- Ba₂Au₄O₃Al (P4̄m2): ML-r2SCAN second-order elastic constant C44 22.2 GPa
- Ba₃SrZn₆Sb₂ (Pmma): ML-r2SCAN second-order elastic constant C44 21.4 GPa
- Pt₅Zn₂AlSi₇ (R3m): ML-r2SCAN second-order elastic constant C44 37.7 GPa
- HfThS₆ (F222): ML-r²SCAN+rVV10 second-order elastic constant C44 18.2 GPa
- Mn₁₂Ga₂Co₃Ge₄ (Cm): ML-r2SCAN second-order elastic constant C44 57.1 GPa
- Fe7Ge6PtC (Pm-3m): ML-r2SCAN second-order elastic constant C44 38.0 GPa
- CaSc₃Ge₆Ru₇ (Pm): ML-r2SCAN second-order elastic constant C44 72.8 GPa
- SrCaTi2Si2O10 (P21): ML-r2SCAN second-order elastic constant C44 62.2 GPa